compound  symmetry  functional  E [GPa]
Rh6GaTe2  P4/nmm  ML-r²SCAN  125